Machine-learning estimates, not calculations

We ran ML-estimated HSE06 hybrid DFT on the P_O–Sc_Zn complex in wurtzite zinc oxide (P6₃mc, hexagonal) and found that its binding energy (positive if they attract) (between neutral defects) is 1.63 eV. When Ag on Si's site next to S on Si's site in diamond cubic Si (Fd-3m) is calculated with estimated HSE06 hybrid DFT, the binding energy (positive if they attract) (Ag_Si(0) + S_Si(+2) → Ag_Si–S_Si(+2)) is 1.42 eV. When Be on Ga's site next to Be on Ga's site in InGaZnO4 (P2/m) (an ordered alloy) is calculated with ML-HSE06 hybrid DFT (remark: shallow levels aren't counted), the transition level above valence band (-1/-2) is 1.38 eV. When Te on the O site complexed with interstitial vanadium in bixbyite indium(III) oxide is calculated with ML-estimated HSE06 hybrid DFT, the binding energy (positive if they attract) (Te_O(0) + vanadium_i(+1) → Te_O–vanadium_i(+1)) is 0.38 eV. When the F_N–La_B complex in zinc-blende boron nitride is calculated with ML-estimated HSE06 hybrid DFT (remark: shallow levels aren't counted), the transition level above valence band (-1/-2) is 5.28 eV. We ran ML-predicted HSE06 hybrid DFT on the Se_As–Naᵢ complex in zinc-blende gallium arsenide and found that its binding energy (positive if they attract) (Fermi level at mid-gap) is -0.4 eV. We ran ML-r2SCAN meta-GGA on the Al–vacancy pair moving on the Nb sublattice in bcc niobium and found that its migration barrier is 0.99 eV. When Ga migration by the vacancy mechanism in Rh (Fm-3m) (fcc, on Rh's site, paired with a vacancy of Rh) is calculated with ML-predicted r2SCAN meta-GGA, the migration barrier is 1.76 eV. We ran surrogate HSE06 hybrid DFT on interstitial Cl next to interstitial Cr in C (Fd-3m) (remark: shallow levels aren't counted) and found that its transition level above valence band (+1/0) is 3.68 eV. We ran surrogate HSE06 hybrid DFT on Cu on Mg's site next to a vacancy of Mg in MgO (Fm-3m) and found that its binding energy (positive if they attract) (Cu_Mg(+1) + v_Mg(-2) → Cu_Mg–v_Mg(-1)) is 1.22 eV. When the La_Hf–V_Zr complex in HfZrO₄ (HZO) (Pc, monoclinic) (an ordered alloy) is calculated with ML-estimated HSE06 hybrid DFT, the binding energy (positive if they attract) (La_Hf(-1) + v_Zr(-1) → La_Hf–v_Zr(-2)) is 0.66 eV. We ran ML-predicted HSE06 hybrid DFT on the Cl_O–V_La complex in rhombohedral LAO (remark: shallow levels aren't counted) and found that its transition level above valence band (+2/+1) is 0.26 eV. We ran ML-estimated r2SCAN meta-GGA on W migration by the vacancy mechanism in NiSi2 (Fm-3m) (fluorite-type, on Si's site, paired with a vacancy of Si) and found that its migration barrier is 2.2 eV. We ran surrogate HSE06 hybrid DFT on interstitial Br diffusion in monoclinic hafnia (q = +3) and found that its migration barrier is 2.5 eV. When the F_P–O_P complex in ZB indium phosphide is calculated with ML-estimated HSE06 hybrid DFT, the binding energy (positive if they attract) (F_P(0) + O_P(+1) → F_P–O_P(+1)) is 0.76 eV. We ran ML-HSE06 hybrid DFT on the Ge_Si–P_Si complex in hafnon (hafnium silicate) and found that its binding energy (positive if they attract) (Ge_Si(-2) + P_Si(-3) → Ge_Si–P_Si(-5)) is -1.12 eV. We ran ML-estimated HSE06 hybrid DFT on the Ag_Si–V_Si complex in 4H-silicon carbide and found that its binding energy (positive if they attract) (Ag_Si(-3) + v_Si(-1) → Ag_Si–v_Si(-4)) is -0.67 eV. We ran estimated HSE06 hybrid DFT on the Liᵢ–Oᵢ complex in α-quartz silica and found that its binding energy (positive if they attract) (between neutral defects) is 4.97 eV. We ran ML-HSE06 hybrid DFT on the Se_O–Sr_Zr complex in zircon-type ZrSiO₄ and found that its binding energy (positive if they attract) (Se_O(+2) + Sr_Zr(-2) → Se_O–Sr_Zr(0)) is 1.98 eV. When the Mg_Ge–Sn_Ge complex in zinc-blende SiGe (an ordered alloy) is calculated with surrogate HSE06 hybrid DFT, the binding energy (positive if they attract) (Mg_Ge(-2) + Sn_Ge(0) → Mg_Ge–Sn_Ge(-2)) is 0.01 eV. We ran surrogate HSE06 hybrid DFT on the C_O–Ta_Al complex in sapphire (aluminum oxide) (remark: shallow levels aren't counted) and found that its transition level below conduction band (-2/-4) is 0.01 eV. We ran surrogate r2SCAN meta-GGA on O migration by the interstitial mechanism in BAs (F-43m) (zinc-blende, charge -2) and found that its migration barrier is 1.88 eV. We ran surrogate HSE06 hybrid DFT on the Hf_Ga–Sc_Ga complex in cubic gallium phosphide and found that its binding energy (positive if they attract) (Fermi level at the conduction band's bottom) is 0.06 eV. When the Sc_Ga–Clᵢ complex in wurtzite gallium nitride (P6₃mc, hexagonal) is calculated with ML-HSE06 hybrid DFT, the binding energy (positive if they attract) (Sc_Ga(0) + Cl_i(-1) → Sc_Ga–Cl_i(-1)) is 0.66 eV.